Surrogate-model predictions for real and hypothetical materials:

We ran ML-r²SCAN with HSE06 band edges on Co3B on ZnO(0001) (remark: this method failed a lab check) and found that its n-type Schottky barrier height is -0.19 eV. When an Y interstitial in YMoN3 (P21/m, no. 11) is calculated with ML-r²SCAN with HSE06 band edges (remark: further charges may be stable), the (0/+1) thermodynamic transition level above the valence band edge is 2.07 eV.